1. FeCo3Ir (Ibam): ML-DFT-PBEsol ρ(300 K) 12.2 micro-ohm cm